Estimated by a model fitted to DFT

R-3c IrF3(0001) on R-3c CaCO3(0001) was studied in ML-estimated r2SCAN+rVV10, where its interfacial work of separation equals 0.88 J m-2.
Within ML-estimated r2SCAN+rVV10, P(010) on top of Na$_{2}$S$_{5}$(110) is found to have an interfacial work of separation of 0.18 J m-2.
PrMg$_{2}$(110) on top of BAs(110) was studied in ML-estimated r2SCAN+rVV10 (remark: this method failed a lab check: work of separation), where its interfacial work of separation equals 2.51 J m-2.
Within ML-estimated r2SCAN+rVV10, Im-3m V(110) on Fddd Sc2Te3(001) (remark: this method failed a lab check: work of separation) is found to have an interfacial work of separation of 1.9 J m-2.
LiGa(100) on top of AgInS$_{2}$(101) was studied in ML-estimated r2SCAN+rVV10 (remark: this method failed a lab check: work of separation), where its interfacial work of separation equals 1.44 J m-2.
NbAs(001) on top of V$_{3}$S(110) was studied in ML-estimated r2SCAN+rVV10, where its interfacial work of separation equals 4.06 J m-2.
Sr$_{2}$In$_{2}$O$_{5}$(100) on top of CrN(100) was studied in ML-estimated r2SCAN+rVV10, where its interfacial work of separation equals 1.95 J m-2.
Within ML-estimated r2SCAN+rVV10, P-6m2 NbN(10-10) on Fd-3m CoCr2O4(110) (remark: this method failed a lab check: work of separation) is found to have an interfacial work of separation of 1.56 J m-2.
IrGe(001) on top of NiB(110) was studied in ML-estimated r2SCAN+rVV10, where its interfacial work of separation equals 3.05 J m-2.
Within ML-estimated r2SCAN+rVV10, Fm-3m Al(100) on Pnnm CuSe2(101) is found to have an interfacial work of separation of 1.64 J m-2.
Within ML-estimated r2SCAN+rVV10, Rb$_{2}$Se(110) on top of CuBSe$_{2}$(101) is found to have an interfacial work of separation of 0.75 J m-2.
Within ML-estimated r2SCAN+rVV10, a Li(110)/ThO$_{2}$(110) stack (remark: this method failed a lab check: a work of adhesion's change between two substrates) is found to have an interfacial work of separation of 1.09 J m-2.
Within ML-estimated r2SCAN+rVV10, Ni$_{2}$Si(100) on top of PdCoO$_{2}$(0001) is found to have an interfacial work of separation of 4.81 J m-2.
V(100) on top of PdTe$_{2}$(0001) was studied in ML-estimated r2SCAN+rVV10, where its interfacial work of separation equals 2.63 J m-2.
Within ML-estimated r2SCAN+rVV10, Au(100) on top of WB(001) is found to have an interfacial work of separation of 2.74 J m-2.
Within ML-estimated r2SCAN+rVV10, RbLaO$_{2}$(0001) on top of LaCuO$_{2}$(11-20) is found to have an interfacial work of separation of 0.37 J m-2.
TbMg(111) on top of LuRh$_{2}$(111) was studied in ML-estimated r2SCAN+rVV10, where its interfacial work of separation equals 3.88 J m-2.
Pm-3m Ti3InN(111) on P63/mmc Ti3SiC2(0001) was studied in ML-estimated r2SCAN+rVV10, where its interfacial work of separation equals 4.67 J m-2.
PtGe$_{2}$(101) on top of VIr$_{3}$(110) was studied in ML-estimated r2SCAN+rVV10, where its interfacial work of separation equals 3.53 J m-2.
Within ML-estimated r2SCAN+rVV10, 1T'-MoTe$_{2}$(001) on top of HgCdO$_{2}$(100) (remark: this method failed a lab check: work of separation) is found to have an interfacial work of separation of 0.46 J m-2.
Within ML-estimated r2SCAN+rVV10, C2/m CuAl(11-2) on Fm-3m LaP(100) (remark: this method failed a lab check: work of separation) is found to have an interfacial work of separation of 1.47 J m-2.
Ba$_{3}$As$_{2}$O$_{8}$(0001) on top of Ca$_{3}$BiN(110) was studied in ML-estimated r2SCAN+rVV10, where its interfacial work of separation equals 0.79 J m-2.
Co$_{2}$FeAl(111) on top of K$_{2}$O(111) was studied in ML-estimated r2SCAN+rVV10 (remark: this method failed a lab check: work of separation), where its interfacial work of separation equals 0.49 J m-2.
I4/mmm TaNi2(001) on P-6m2 WN(10-12) was studied in ML-estimated r2SCAN+rVV10, where its interfacial work of separation equals 4.78 J m-2.